Rough figures, taken from calculations and perturbed at random.

Checked the approximate r²SCAN metastable trap level Et − Ev (-/2-) for a vacancy on the gallium sublattice adjacent to a zinc-on-gallium antisite defect (V(Ga)–Zn(Ga)) in IGZO (P2/m, atomically ordered alloy) (remark: the host may rearrange around Zn_Ga–v_Ga(-1)) and got 1.0 eV.
Our approximate r2SCAN+rVV10 with HSE06 band edges estimate of the barrier height for holes going from GaN to LiF for F-43m GaN(100) on Fm-3m LiF(100) is 6.18 eV.
This section concerns a Σ5(210) grain boundary in Mo with vacancies at both the loose and tight sites, whose GB segregation energy E_seg per defect in approximate r2SCAN (VASP, on a learned potential's structure, cutoff ev: 450, mesh ang: 32, semicore: True) is about -2.2 eV.
We report the approximate r2SCAN+rVV10 with HSE06 band edges barrier height for electrons going from Cs2S3 to InSe for P6_3/mmc InSe(0001) on Cmc2_1 Cs2S3(110) as -2.51 eV.
Approximate HSE metastable trap depth Ec − Et (-/2-) for an yttrium-on-zirconium substitution adjacent to a magnesium-on-zirconium substitution (Y(Zr)–Mg(Zr)) in monoclinic zirconia (P2_1/c): about 3.10 eV.
The solute energy within AlN referenced to that within GaN for Te replacing N at the interface between AlN and the GaN(0001) substrate (2D concentration of 2.85×10¹⁴ atoms per cm²), according to approximate HSE, is 1.1 eV.
Using approximate r²SCAN, we find that the E_seg at the most stable site for Sr solute in W at 850 K is -3.62 eV.
Note that the approximate r²SCAN monovacancy formation energy for diffusion of tantalum-site vanadium via tantalum vacancies in bcc tantalum (Im-3m) is 3.15 eV.
We report the approximate r²SCAN E_rel (lowest found at r = 2.52 Å, q = -1, zero at the nearest pair) for a beryllium substitutional adjacent to an arsenic substitutional (Be(C)–As(C)) in diamond (carbon) as about 0.06 eV.
Result for Ge on Al's site next to O on N's site in wurtzite AlN (P63mc), approximate HSE level, pair binding energy (energy released on pairing) for (Ge(Al)-O(N)) (q = -2) formed from Ge(Al) (q = -1) + O(N) (q = -1): about 1.67 eV.
